Surrogate-model predictions

wurtzite AlN, lithium substituting for aluminum beside indium on the aluminum site by estimated HSE06 → binding energy (Fermi level at mid-gap) 0.02 eV